Estimates, from a fitted model

compound | ML-estimated band-gap energy [electronvolts]
CsCu3TiS4 2.1
BTe2 1.2
Cs2PtBr5.1Cl0.9 [Fm-3m] 1.8
Ba6Tm2Ti4S17 1.0
Sr2Ca2PtO6 2.5
Sm3Si2IO8 5.0
B2BrIO2 [P4/nmm] 4.7
Bi2O9PbSb2 2.8
Sr2Ni0.85Co0.15ReO6 0.79
InRe2Si9O9 2.7
HgH2W2N4 2.0
CdH2 3.4
K2.7Cs0.3FeC6N6 4.5
ZnW0.5Mo0.5O4 3.4
NaSi2P3 2.0
Bi3LiS6Sn 1.0